Neural-network predictions for possibly hypothetical materials (not simulated directly):

Calculations on melt-quenched amorphous (WO<sub>3</sub>)<sub>0.63</sub>(ZrO<sub>2</sub>)<sub>0.37</sub> with ML-r2SCAN+rVV10 (remark: a learned potential made the glass) yield a ΔE<sub>form</sub> of -2.68 eV per atom.

Calculations on melt-quenched amorphous Ge<sub>38</sub>Sb<sub>13</sub>Te<sub>49</sub> with ML-r2SCAN+rVV10 (remark: a learned potential made the glass) yield a ΔE<sub>form</sub> of 0.07 eV per atom.